Neural-network predictions for real and hypothetical materials

[ML-r2SCAN+rVV10 with HSE06 band edges] Na(110)/ZrO₂(001) (tetragonal zirconia structure) stack: electron barrier = 0.6 eV
[ML-r2SCAN+rVV10 with HSE06 band edges] Bi(0001)/Si₃N₄(0001) (α-silicon nitride structure) stack: electron barrier = 4.0 eV
[ML-r2SCAN+rVV10 with HSE06 band edges] Ni(001)/CaTiO₃(001) (orthorhombic perovskite type) stack: electron barrier = 0.3 eV
[ML-r2SCAN+rVV10 with HSE06 band edges] Ir(001)/LaAlO₃(112̄0) (rhombohedral perovskite type) stack: electron barrier = 2.1 eV
[ML-r2SCAN+rVV10 with HSE06 band edges] Ru(0001)/LaInO₃(001) (orthorhombic perovskite type) stack: electron barrier = 1.5 eV
[ML-r2SCAN+rVV10 with HSE06 band edges] NiAl(110)/Bi₂O₃(1̄01) (bismite type) stack: electron barrier = 1.3 eV
[ML-r2SCAN+rVV10 with HSE06 band edges] Co(0001)/MgO(001) (rock salt type) stack: electron barrier = 3.6 eV
[ML-r2SCAN+rVV10 with HSE06 band edges] Pd(111)/NaCl(110) (rock salt type) stack: electron barrier = 3.1 eV
[ML-r2SCAN+rVV10 with HSE06 band edges] CuZn(110)/LiAlO₂(100) (γ-LiAlO2 type) stack: electron barrier = 2.6 eV
[ML-r2SCAN+rVV10 with HSE06 band edges] Pd(111)/SnO(001) (litharge type) stack: electron barrier = -0.1 eV
[ML-r2SCAN+rVV10 with HSE06 band edges] V(110)/LiNbO₃(112̄0) (lithium niobate type) stack: electron barrier = 0.7 eV
[ML-r2SCAN+rVV10 with HSE06 band edges] Ni(001)/Bi₂O₃(1̄01) (bismite type) stack: electron barrier = 1.5 eV
[ML-r2SCAN+rVV10 with HSE06 band edges] CuZn(110)/MgTiO₃(101̄4) (ilmenite type) stack: electron barrier = 1.1 eV
[ML-r2SCAN+rVV10 with HSE06 band edges] Bi(0001)/YPO₄(100) (zircon type) stack: electron barrier = 3.5 eV
[ML-r2SCAN+rVV10 with HSE06 band edges] Ag(111)/B₂O₃(011̄1) (trigonal boria type) stack: electron barrier = 3.0 eV
[ML-r2SCAN+rVV10 with HSE06 band edges] Os(0001)/ZnF₂(100) (rutile type) stack: electron barrier = 2.2 eV